Estimates, from a fitted model

# ML-estimated band gap [eV]; ML-estimated thermal conductivity [W/m·K]; ML-estimated formation enthalpy [eV per atom]
CaSeS₄·2H₂O = 2.9, 0.99, -0.8
BaCu2Te4Sn (space group P31) = 0.9, 0.83, -0.64
MgS₀.₃Te₀.₇ = 3.4, 3.55, -1.2
RbNaCdI₃Cl = 3.6, 0.386, -1.4
Rb₂PtBr₆ = 1.8, 0.65, -1.2
Pb₀.₉₅Sr₀.₀₅Se = 0.30, 1.42, -0.56
GaI3Br6 = 1.9, 0.63, -0.47
Ba₀.₉₅Eu₀.₀₅Ga₂Se₄ = 2.7, 1.24, -1.3
CsLaTaB₅O₁₂ = 4.5, 2.12, -2.9
RbNbOI₄ = 1.3, 0.484, -1.3
Na₃MoBr₀.₆Cl₀.₄O₄ = 4.5, 1.58, -2.1
Ba2Hf3TeSe6 = 1.0, 2.18, -1.7
Tm₄(As₂S₆)₃ = 2.0, 1.44, -0.9
Sr₀.₉₄Ba₀.₀₆HgGeSe₄ = 2.4, 0.52, -0.9
Ge₂Sb₂Te₃.₂₅S₁.₇₅ = 0.69, 0.55, -0.23
Cu3LaSe2.68Te0.32 = 1.0, 0.83, -0.9
AsVO₄ = 1.8, 3.31, -1.9
Y₂MnPO₆ = 4.0, 2.85, -3.3
K4Ti9Cu3S17 = 0.49, 1.51, -1.5
HoRbZnSe3 = 2.5, 1.17, -1.6
F2 = 6.1, 2.33, -0.22
Bi₁.₉₈Sn₀.₀₂Te₂Se = 0.28, 0.87, -0.21
MgSn2(PO5)2 = 5.0, 5.4, -2.4
K3Li3Nb2S8 = 2.9, 1.29, -1.4
CsCu₂GaO₄ = 1.9, 3.01, -1.4
LaTe₀.₁N₁.₉ = 1.6, 2.97, -1.1
Ba₃Tl₄In₆S₁₄ = 2.4, 0.74, -1.1
GaAs₀.₉₉Bi₀.₀₁ = 1.3, 24.1, -0.40
Sn₀.₁Ge₀.₉S₂ = 3.2, 2.85, -0.45
orthorhombic Ca₄As₃Se (space group Cmmm) = 1.1, 1.58, -1.4
CeTlSe₄ = 1.2, 0.74, -1.1
K3LiSn3Se8 = 2.1, 0.69, -0.9